Rough figures, taken from calculations and perturbed at random

According to approximate HSE06, Mg on Si's site next to Si on C's site in 4H-SiC has a binding energy of the neutral pair of 1.8 eV.
According to approximate HSE06, a complex of C in place of one O atom and Nb replacing a Hf atom in monoclinic HfO2 (remark: C_O–Nb_Hf(+7) may not be converged; the host may rearrange around C_O(+6); C_O(+6) may not be converged) has a binding energy (positive if they attract) (C_O(+6) + Nb_Hf(+1) → C_O–Nb_Hf(+7)) of -1.19 eV.